Estimated by a model fitted to DFT

We ran ML-predicted HSE06 on an Y–Mo defect pair (Y_In–Mo_In) in zincblende InP (space group F-43m) (remark: shallow levels aren't counted) and found that its ε(+2/+1) − E_v is 0.47 eV.
When a Li–F defect pair (Li_i–F_As) in zincblende GaAs is calculated with ML-predicted HSE06 (remark: shallow levels aren't counted), the ε(+3/+1) − E_v is 0.29 eV.
We ran ML-HSE06 on a Na–Zn defect pair (Na_i–Zn_Y) in bixbyite Y2O3 (remark: shallow levels aren't counted) and found that its ε(+1/0) − E_v is 0.81 eV.
We ran estimated HSE06 on a Si–F defect pair (Si_O–F_O) in beta-Ga2O3 (space group C2/m) (remark: shallow levels aren't counted) and found that its ε(+6/+5) − E_v is 0.55 eV.
When a vacancy–S defect pair (Va_S–S_W) in 2H-WS2 is calculated with surrogate HSE06 (remark: shallow levels aren't counted), the ε(0/−1) − E_v is 0.74 eV.
When a Ca–B defect pair (Ca_C–B_C) in diamond (C) is calculated with estimated HSE06 (remark: shallow levels aren't counted), the ε(+2/+1) − E_v is 0.33 eV.
When Cl on N's site next to Y on Ga's site in wurtzite GaN (space group P63mc) is calculated with ML-HSE06 (remark: shallow levels aren't counted), the ε(+2/0) − E_v is 3.04 eV.
We ran ML-HSE06 on a P–Nb defect pair (P_O–Nb_Hf) in HfO2 (space group Pca21) (remark: shallow levels aren't counted) and found that its ε(+2/0) − E_v is 2.34 eV.
When a Cu–Be defect pair (Cu_i–Be_Al) in α-Al2O3 is calculated with ML-HSE06 (remark: shallow levels aren't counted), the ε(+1/0) − E_v is 3.41 eV.
We ran ML-estimated HSE06 on a Mn–Li defect pair (Mn_i–Li_i) in diamond cubic Si (space group Fd-3m) (remark: shallow levels aren't counted) and found that its ε(+1/0) − E_v is 0.95 eV.
When a Li–Sb defect pair (Li_i–Sb_Sc) in bixbyite Sc2O3 is calculated with estimated HSE06 (remark: shallow levels aren't counted), the ε(−1/−3) − E_v is 5.62 eV.
When a vacancy–Na defect pair (Va_C–Na_Si) in zincblende SiC is calculated with ML-predicted HSE06 (remark: shallow levels aren't counted), the ε(+1/0) − E_v is 0.52 eV.
We ran surrogate HSE06 on a C–Ge defect pair (C_i–Ge_Si) in alpha-quartz SiO2 (space group P3221) (remark: shallow levels aren't counted) and found that its ε(+2/+1) − E_v is 2.07 eV.
When interstitial Co next to interstitial Cr in monoclinic ZrO2 (space group P21/c) is calculated with ML-predicted HSE06 (remark: shallow levels aren't counted), the ε(+2/+1) − E_v is 3.55 eV.
When a Fe–F defect pair (Fe_Ti–F_O) in rutile (TiO2) is calculated with surrogate HSE06 (remark: shallow levels aren't counted), the ε(0/−1) − E_v is 3.03 eV.
When Ca on Zr's site next to Y on Zr's site in HfZrO4 (space group Pc) (an ordered alloy) is calculated with surrogate HSE06 (remark: shallow levels aren't counted), the ε(0/−1) − E_v is 0.93 eV.
We ran surrogate HSE06 on Cu on Zn's site next to interstitial F in wurtzite ZnO (space group P63mc) (remark: shallow levels aren't counted) and found that its ε(0/−1) − E_v is 0.89 eV.
When a Te–B defect pair (Te_N–B_Al) in wurtzite AlN is calculated with ML-predicted HSE06 (remark: shallow levels aren't counted), the ε(0/−1) − E_v is 5.25 eV.
We ran ML-estimated HSE06 on a Li–Br defect pair (Li_i–Br_O) in cubic In2O3 (remark: shallow levels aren't counted) and found that its ε(+4/+2) − E_v is 0.1 eV.
When a Zr–Be defect pair (Zr_Ge–Be_Ge) in rutile GeO2 (space group P42/mnm) is calculated with ML-predicted HSE06 (remark: shallow levels aren't counted), the ε(0/−1) − E_v is 0.93 eV.
We ran surrogate HSE06 on an As–Al defect pair (As_B–Al_B) in cubic BAs (remark: shallow levels aren't counted) and found that its ε(+1/0) − E_v is 1.24 eV.
We ran ML-HSE06 on a N–Mo defect pair (N_Si–Mo_Si) in Si2N2O (space group Cmc21) (remark: shallow levels aren't counted) and found that its ε(+3/+2) − E_v is 0.46 eV.
When F on O's site next to Mo on La's site in hexagonal La2O3 (space group P-3m1) is calculated with ML-predicted HSE06 (remark: shallow levels aren't counted), the ε(+1/0) − E_v is 4.2 eV.
When a Ta–Se defect pair (Ta_W–Se_W) in 2H-WSe2 is calculated with ML-predicted HSE06 (remark: shallow levels aren't counted), the ε(−1/−2) − E_v is 1.41 eV.